{"formula": "CaSeO4", "sg": "I41/amd", "xc": "ML-r2SCAN", "zero point energy [meV/atom]": 73}
{"formula": "Sm3Au3Sb4", "sg": "I-43d", "xc": "ML-r²SCAN+rVV10", "zero point energy [meV/atom]": 19}